Estimates, from a fitted model

For each compound: ML-estimated second-order elastic constant C44 [GPa]; ML-estimated bulk modulus [GPa]; ML-estimated heat conductivity [W/(m K)]
europous bromide | 11, 28.8, 1.02
yttrium monocarbide | 53, 113, 15.6
AlW3 | 130, 271, 33.4
Ga3Yb | 49, 70, 29.9
PtW2O8 | 55, 82, 5.7
K2PbCl6 | 8, 13.5, 0.80
Ce0.05Ti0.95O2 | 80, 189, 5.2
SrP2Br12 | 6.3, 11.2, 0.57